According to ML-r²SCAN+rVV10, the KLa(CO₃)₂(230) surface (Pmn2₁) has a surface energy γ of 0.64 J m-2. According to ML-r²SCAN+rVV10, a (11-20)-oriented surface of lead selenite (PbSeO₃) (R3m) has a surface energy γ of 0.47 J m-2. At the ML-r2SCAN level, the Zn₃Pb(221) surface (Pm-3m) shows a surface energy γ of 0.34 J m-2. At the ML-r²SCAN+rVV10 level, the Cs₃SnS₃(20-1) surface (C2/c) shows a surface energy γ of 0.28 J m-2. According to ML-r²SCAN+rVV10, the Mn₂HfSe₄(011) surface (P2₁/m) has a surface energy γ of 0.45 J m-2. At the ML-r2SCAN level, the (10-10) surface of Ba10Nb6O25 (P-6) shows a surface energy γ of 0.78 J m-2. At the ML-r²SCAN+D4 level, the In₂OF₄(101) surface (P2₁2₁2₁) shows a surface energy γ of 0.79 J m-2. At the ML-r²SCAN+rVV10 level, the CdSbP(13-1) surface (C2) shows a surface energy γ of 0.62 J m-2. According to ML-r2SCAN, the (001) surface of Ti6Zr7O26 (P21) has a surface energy γ of 1.27 J m-2. According to ML-r²SCAN+rVV10, the CsVO₂I₂(001) surface (Pnma) has a surface energy γ of 0.15 J m-2. At the ML-r2SCAN level, the Li₂IrGa(210) surface (F-43m) shows a surface energy γ of 1.22 J m-2. According to ML-r2SCAN, the (113) surface of FeRh3Al2 (P4/mmm) has a surface energy γ of 2.39 J m-2. At the ML-r²SCAN+U+rVV10 level, the WMoO₆(10-2) surface (P-1) shows a surface energy γ of 0.60 J m-2. At the ML-r²SCAN+D4 level, the CdSBr(120) surface (Pmmn) shows a surface energy γ of 0.24 J m-2. According to ML-r2SCAN, the Pb₃LaRhTi₃O₁₂(21-31) surface (R3) has a surface energy γ of 1.09 J m-2. According to ML-r²SCAN+rVV10, the Al₂Se₅(101) surface (I4/m) has a surface energy γ of 0.36 J m-2. According to ML-r2SCAN, the (10-1) surface of Sr2TiSiO6 (P21) has a surface energy γ of 1.02 J m-2. At the ML-r²SCAN+rVV10 level, the (0001) surface of As2AlS4 (R-3m) shows a surface energy γ of 0.14 J m-2. According to ML-r²SCAN+rVV10, the YSnTe(0001) surface (P-3m1) has a surface energy γ of 0.14 J m-2. At the ML-r²SCAN+rVV10 level, the LiAuN(011) surface (Fddd) shows a surface energy γ of 0.69 J m-2. At the ML-r²SCAN+rVV10 level, the (010) surface of ZnMn2Se4 (Cmcm) shows a surface energy γ of 0.43 J m-2. According to ML-r2SCAN, the YTiCu₁₂Pd₁₄(100) surface (P-1) has a surface energy γ of 1.59 J m-2. According to ML-r2SCAN, the BaTc₃N₆(11-20) surface (P-62m) has a surface energy γ of 0.90 J m-2. At the ML-r²SCAN+rVV10 level, the Ac₆Sb₄S₁₅(0001) surface (P-3) shows a surface energy γ of 0.45 J m-2.